Approximate values: calculated results with some random noise added.

When the largely disordered HfPt/a-Al₂O₃ interface, with 7 interfacial O atoms per nm² (remark: a learned potential made the glass) is treated with approximate r2SCAN meta-GGA, the unrelaxed W_sep is about 3.20 J/m².
Modelling the interface of Cd₀.₃₁₂₅Mg₀.₆₈₇₅S₀.₂₅Se₀.₇₅ with Hg₀.₀₆₂₅Mg₀.₉₃₇₅S₀.₆₈₇₅Se₀.₃₁₂₅ grown on ZnSe₀.₆₈₇₅Te₀.₃₁₂₅(001) with approximate HSE06+SOC, one finds that the electron barrier from Cd₀.₃₁₂₅Mg₀.₆₈₇₅S₀.₂₅Se₀.₇₅ into Hg₀.₀₆₂₅Mg₀.₉₃₇₅S₀.₆₈₇₅Se₀.₃₁₂₅ is 0.30 eV.
Modelling BN/ZrNBr bilayer (remark: this method failed a lab check: barrier for holes) with approximate r²SCAN+rVV10 with HSE06 band edges, one finds that the hole barrier from ZrNBr into BN is -0.01 eV.
Applied to the interface of In₀.₂₅Ga₀.₇₅As₀.₂₅P₀.₇₅ with In₀.₀₆₂₅Al₀.₂₅Ga₀.₆₈₇₅As grown on GaAs(001), approximate HSE06+SOC gives the hole barrier from In₀.₂₅Ga₀.₇₅As₀.₂₅P₀.₇₅ into In₀.₀₆₂₅Al₀.₂₅Ga₀.₆₈₇₅As as about 0.0 eV.
Result for the Al_Y-Vac_O associate in cubic Y₂O₃, approximate PBE0 level, binding energy Eb for Al_Y (q = 0) + Vac_O (q = +1) → (Al_Y–Vac_O) (q = +1) (energy released on pairing): about 0.23 eV.
Approximate r²SCAN+rVV10 with HSE06 band edges predicts the hole barrier from GeSe into CdPSe₃ for CdPSe₃/GeSe bilayer (remark: this method failed a lab check: barrier for holes) to be 1.32 eV.
When the N_O-Fᵢ associate in baddeleyite (ZrO₂) (remark: N_O–F_i(0) can rearrange into a lower defect; N_O–F_i can rearrange into a lower defect) is treated with approximate r2SCAN meta-GGA, the (0/2−) defect level above the top of the valence band is 1.96 eV.
The approximate r2SCAN meta-GGA value of the electron barrier from Ge into GaAs for the GaAs/Ge(001) heterointerface is about -0.2 eV.
In the case of the B_Mg-Ti_Mg associate in MgO (Fm-3m, cubic) (remark: B_Mg–Ti_Mg can rearrange into a lower defect), the donor ionization energy (+/0) from approximate HSE06 hybrid DFT is 0.72 eV.
Checked the approximate r²SCAN with HSE06 band edges Schottky barrier height for electrons for MgY on ZnO(10-10) (remark: this method failed its lab check) and got about -0.81 eV.
In the case of the La_Zr-La_Zr associate in monoclinic ZrO₂, the binding energy Eb for EF = Ev + Eg/2 (energy released on pairing) from approximate HSE06 hybrid DFT is 0.32 eV.
Approximate r2SCAN meta-GGA | Caᵢ migration in hexagonal BN (q=+2) | migration energy in the (0 0 1) plane | about 0.3 eV
